Estimates for ideal, clean interfaces

## Pm-3m CoGa(110) on I4/mmm Gd2BiO2(101)
estimated r2SCAN+rVV10 results
interface separation energy: 1.3 J/m2

## Na (110) grown on CuGaSe2 (101)
estimated r2SCAN+rVV10 results
remark: this method failed a lab check: work of separation
interface separation energy: 1.2 J/m2

## Fm-3m Pd(100) on P-43m Cu3NbSe4(100)
estimated r2SCAN+rVV10 results
remark: this method failed a lab check: work of separation
interface separation energy: 1.8 J/m2

## LiGa (110) grown on MoP (10-11)
estimated r2SCAN+rVV10 results
interface separation energy: 2.4 J/m2

## scheelite-structured PbWO4 (001)/Be (0001) interface
estimated r2SCAN+rVV10 results
remark: this method failed a lab check: a work of adhesion's change between two substrates
work of interfacial separation per unit area: 0.6 J/m2

## Tl (0001) grown on CrO2 (110)
estimated r2SCAN+rVV10 results
interface separation energy: 1.1 J/m2

## LiI (111) grown on tetragonal GeO2 (100)
estimated r2SCAN+rVV10 results
interface separation energy: 0.5 J/m2

## I41md NbAs(103) on Pm-3m PrCd(110)
estimated r2SCAN+rVV10 results
interface separation energy: 2 J/m2

## IrO2 (100) grown on Ti3B4 (001)
estimated r2SCAN+rVV10 results
interface separation energy: 5.4 J/m2

## δ-NbN (100) grown on LiZn (100)
estimated r2SCAN+rVV10 results
interface separation energy: 2 J/m2

## Fm-3m NdTe(100) on Fm-3m PbTe(110)
estimated r2SCAN+rVV10 results
remark: this method failed a lab check: work of separation
interface separation energy: 0.7 J/m2

## RuAl (110) grown on YRh2 (110)
estimated r2SCAN+rVV10 results
interface separation energy: 4 J/m2

## Nb (110) grown on CoGa (110)
estimated r2SCAN+rVV10 results
interface separation energy: 4.2 J/m2

## C (001) (diamond type)/Au (001) interface
estimated r2SCAN+rVV10 results
remark: this method failed its lab check
work of interfacial separation per unit area: 2.3 J/m2

## BiO2 (100) grown on perovskite CaSnO3 (001)
estimated r2SCAN+rVV10 results
interface separation energy: 0.6 J/m2

## Mo3Ga (111) grown on cubic HfO2 (111)
estimated r2SCAN+rVV10 results
remark: this method failed a lab check: work of separation
interface separation energy: 1.9 J/m2